# Approximate values from a learned model for materials that may not exist

ML-r²SCAN run on BaEuFe4As2P2 (P4/mmm) finished: elastic constant C33 = 90 GPa
ML-r²SCAN run on Sc2TiNbFeMo (Cmmm) finished: rms electron group velocity at EF = 2.63 ×10⁵ m/s
ML-r²SCAN run on AgRhZn4 (P4/mmm, no. 123) finished: optical reflectivity R at 633 nm = 64.2 %
ML-r²SCAN run on MoAlLaO6 (P21/m, no. 11) finished: predicted smallest direct gap = 3.02 eV
ML-r2SCAN+rVV10 shifted to the HSE06 gap run on Ga2SiI8 (C2/m, no. 12) finished: real part of the refractive index for E ∥ c at 589 nm = 2.44
ML-r2SCAN+rVV10 run on AgBaSbSe3 (P21/m, no. 11), temperature: 300 K finished: coherences' conductivity κC as a percentage of total lattice thermal conductivity = 30.3
ML-r2SCAN+rVV10 run on LiCsHfI6 (P-31c) finished: electron effective mass in the ab plane = 4.0 m_0
ML-r²SCAN run on AlRuSc2 (P4/mmm, no. 123) finished: Young modulus = 157 GPa
ML-r2SCAN+rVV10 and r2SCAN run on GaIn4Tl2HfTe8 (P1, no. 1) finished: average LO phonon energy = 12.6 meV
ML-r²SCAN run on NiIr2Cu (P4/nmm) finished: optical reflectivity R at 633 nm = 74.5 %
ML-r2SCAN shifted to the HSE06 gap run on SrTiV2O8 (C2/c) finished: n∞ = 2.06
ML-r²SCAN run on Ag4Mg2La (I4/mmm, no. 139) finished: optical reflectivity R at 450 nm = 60.0 %
ML-r²SCAN run on Al11Re4 (P-1, no. 2) finished: average speed of sound = 3.92 km s⁻¹
ML-r²SCAN run on La4Ca3SrO10 (P212121, no. 19) finished: vibrational contribution to the free energy at 1000 K = -301 meV atom⁻¹
ML-r²SCAN run on SnGaPtCa (C2/m, no. 12) finished: atomization energy per atom = 4.30 eV/atom
ML-r2SCAN+rVV10 run on LaCuO3 (10-14) (R-3c) on a GeSe (100) (Pnma) substrate finished: interfacial dipole energy = 1.41 eV
ML-r2SCAN+U shifted to the HSE06 gap run on Tl2NbBrCl6 (P1) finished: birefringence (λ = 589 nm) = 0.114
ML-r²SCAN run on La4Al (I4/m) finished: localised surface plasmon Q factor (−ε1/ε2) for 633 nm light = 0.53
ML-r²SCAN run on Ni3BaP8 (Cmcm, no. 63) finished: ε2^inter(1.5 eV) = 15.8
ML-r²SCAN run on NpRb2Si3O9 (P63/m, no. 176) finished: hole effective mass along the c axis = 10.7 m_0
ML-r²SCAN run on AlNb4Sb2 (I4/mcm, no. 140) finished: lowest plasmon excitation energy = 19.2 eV
ML-r2SCAN+rVV10 run on Cs12GaGe4VS18 (Cm, no. 8) finished: volume per atom = 33.9 Å^3/atom
ML-r2SCAN+rVV10 run on amorphous Ge53Al25H22 at 2.647 g/cm³ (remark: a learned potential made the glass) finished: average bond length = 2.275 Å
ML-r²SCAN run on In2ZnBa8 (C2/m, no. 12) finished: atomization energy per atom = 2.31 eV/atom
ML-r²SCAN run on Gd2CrSrAs2O2 (P-4m2) finished: ε2^inter(1 eV) = 3.59
ML-r2SCAN with HSE06's shift run on amorphous Si72P16B8Zr4 oxide (remark: a learned potential made the glass; this method failed a lab check) finished: refractive index at 633 nm = 1.492
ML-r²SCAN run on CsRbAsP2 (Fmmm) finished: r2SCAN band gap without spin-orbit coupling = 0.79 eV
ML-r²SCAN run on Hf6ZrTiS16 (Pcca), at 300 K finished: median free path ℓ of the phonons that carry heat = 88 nm
ML-r²SCAN run on NbSc3N4 (Cmmm, no. 65) finished: localised surface plasmon Q factor (−ε1/ε2) for 633 nm light = 0.86
ML-r²SCAN run on NiMnLi6O16 (P21, no. 4) finished: elastic constant C13 = 35 GPa
ML-r²SCAN run on RuSiAs3O11 (R-3c), at 300 K finished: percentage contribution of four-phonon processes to the scattering of heat-carrying phonons = 14.6
ML-r2SCANh run on Ag3SbTe4 (P-1) finished: predicted smallest direct gap = 0.56 eV